Surrogate-model predictions

compound & functional & work of separation [J/m²] \\
\hline
cubic TaIr₃ (111) covered by cubic LuMg (111) & surrogate r2SCAN+rVV10 & 3.95 \\
tetragonal Ta₂B (001) covered by cubic Laves phase ZrW₂ (100) & surrogate r2SCAN+rVV10 & 5.11 \\
cubic TaC (100) covered by cubic V₃Si (110) & surrogate r2SCAN+rVV10 & 3.67 \\
tetragonal Zr₂Ni (110) covered by rhombohedral Ti₂O₃ (0001) & surrogate r2SCAN+rVV10 & 3.79 \\